Rough figures, taken from calculations and perturbed at random

| crystal | space group | case | method | remark | result |
|---|---|---|---|---|---|
| 4H-SiC | P6₃mc | vanadium incorporated on the silicon sublattice neighboring beryllium incorporated on the silicon sublattice | approximate DFT-HSE06 | - | charge-state transition level (-1/-2) referenced to the VBM 2.27 eV |
| monoclinic HfO₂ | P2₁/c | carbon incorporated on the oxygen sublattice (C_O) | approximate DFT-HSE06 | the host may rearrange around C_O(+6); C_O(+6) may not be converged | charge-state transition level (+6/+4) referenced to the VBM 2.09 eV |
| quartz (SiO₂) | P3₂21 | vacancy–hafnium defect pair (V_O–Hf_Si) | approximate DFT-HSE06 | Hf_Si–v_O(+2) may not be converged | charge-state transition level (+2/0) referenced to the VBM 3.47 eV |
| zinc-blende BN | - | vacancy–magnesium defect pair (V_B–Mg_B) | approximate DFT-HSE06 | Mg_B–v_B(+1) can rearrange into a lower defect; the host may rearrange around Mg_B–v_B(+1); Mg_B–v_B(0) can rearrange into a lower defect; Mg_B–v_B can rearrange into a lower defect | charge-state transition level (+1/0) referenced to the VBM -0.33 eV |
| cubic GaAs | - | lithium–gallium defect pair (Liᵢ–Ga_As) | approximate DFT-HSE06 | - | charge-state transition level (0/-1) referenced to the VBM 0.34 eV |
| cubic Y₂O₃ | Ia3̄ | germanium–aluminum defect pair (Ge_Y–Al_Y) | approximate DFT-HSE06 | - | charge-state transition level (+1/-1) referenced to the VBM 3.41 eV |
| monoclinic ZrO₂ | P2₁/c | fluorine–calcium defect pair (Fᵢ–Ca_Zr) | approximate DFT-HSE06 | Ca_Zr–F_i(-1) can rearrange into a lower defect; the host may rearrange around Ca_Zr–F_i(-1); Ca_Zr–F_i can rearrange into a lower defect | charge-state transition level (-1/-3) referenced to the VBM 1.74 eV |
| diamond cubic Si | Fd-3m | As on Si's site next to Sb on Si's site | approximate DFT-HSE06 | - | charge-state transition level (+2/+1) referenced to the VBM 0.83 eV |
| wurtzite GaN | P6₃mc | vacancy–oxygen defect pair (V_Ga–O_N) | approximate DFT-HSE06 | - | charge-state transition level (-1/-2) referenced to the VBM 1.51 eV |
| bixbyite In2O3 | Ia-3 | N on O's site next to Zn on In's site | approximate DFT-HSE06 | - | charge-state transition level (+3/+2) referenced to the VBM 1.45 eV |
| beta-Ga₂O₃ | - | silicon–carbon defect pair (Si_Ga–C_O) | approximate DFT-HSE06 | - | charge-state transition level (+1/0) referenced to the VBM 2.8 eV |